Estimated by a model fitted to DFT

Within estimated HSE06, a Cu interstitial paired with an O_i interstitial in bixbyite Y2O3 (remark: shallow levels aren't counted) is found to have a 0/-1 level, VBM-referenced of 2.85 eV.
Within ML-HSE06, an O atom occupying a N site paired with Si at a N site in wurtzite GaN (remark: shallow levels aren't counted) is found to have an energy of the +2/+1 transition above the valence band top of 0.78 eV.
Arsenic in place of one oxygen atom next to indium at a gallium site in beta-Ga2O3 was studied in ML-predicted HSE06 (remark: shallow levels aren't counted), where its +3/+1 charge-state transition energy above the VBM equals 1.69 eV.
The H_i defect and Fe at a site normally held by Ga side by side in zinc-blende GaP was studied in surrogate HSE06 (remark: shallow levels aren't counted), where its ε(0/-2) − E_V equals 1.94 eV.
Within ML-HSE06, Mg on Zn's site next to interstitial vanadium (V, which isn't a vacancy) in ZnTe [F-43m] (remark: shallow levels aren't counted) is found to have a (0/-1) acceptor level above the valence band of 2.21 eV.
Within surrogate HSE06, a Pd_C substitution next to substitutional S on the C sublattice in diamond (remark: shallow levels aren't counted) is found to have a transition level above valence band (+1/0) of 1.83 eV.
S occupying one Si site with the P-on-Si substitution as its nearest neighbour in 4H-SiC [P63mc] was studied in estimated HSE06 (remark: shallow levels aren't counted), where its location of ε(+2/+1) above the valence band edge equals 1.59 eV.
Within ML-HSE06, an interstitial O atom paired with one Fe atom in an interstitial position at nearest-neighbour distance in CuAu-I ordered InGaAs2 [P-4m2] (an ordered alloy) (remark: shallow levels aren't counted) is found to have an energy of the +1/0 transition above the valence band top of 0.58 eV.